Neural-network predictions for materials that may not exist (not first-principles results):

[ML-r²SCAN+rVV10 with HSE06 band edges] MgCu₂(100) contact to Y₂Si₂O₇(110) (remark: this method failed a lab check): ΦBn = 1.7 eV
[ML-r²SCAN+rVV10 with HSE06 band edges] Ni₃Sn₄(100) contact to Bi₂Te₃(0001) (remark: this method failed a lab check): ΦBn = -0.6 eV
[ML-r²SCAN+rVV10 with HSE06 band edges] CaAg(010) contact to BAs(111)A, lattice match 4 (remark: this method failed a lab check): ΦBn = 1.3 eV
[ML-r²SCAN+rVV10 with HSE06 band edges] Be(0001) contact to La₂O₂S(0001) (remark: this method failed a lab check): ΦBn = 1.5 eV
[ML-r²SCAN+rVV10 with HSE06 band edges] Ti₅Si₃(101̄0) contact to Rb₂Te(110) (remark: this method failed a lab check): ΦBn = 0.2 eV
[ML-r²SCAN+rVV10 with HSE06 band edges] ZrSi(111) contact to MnO₂(100) (remark: this method failed a lab check): ΦBn = 0.2 eV
[ML-r²SCAN+rVV10 with HSE06 band edges] Ta₂AlC(0001) contact to GaF₃(0001) (remark: this method failed a lab check): ΦBn = 1.1 eV
[ML-r²SCAN+rVV10 with HSE06 band edges] Fm-3m TiC(100) on Fm-3m NaI(110), fit 3 (remark: this method failed a lab check): ΦBn = 2.7 eV